Neural-network predictions for real and hypothetical materials (not first-principles results)

ML-GGA-PBEsol predicts that Ca2FeRhN2 (P42/mnm) has an energy by which FM order is favored over the best competing order of -46 meV per magnetic atom.

ML-r2SCAN+rVV10 predicts that Sr5PtAs2O (Cmc21) has a bulk modulus of 44 GPa.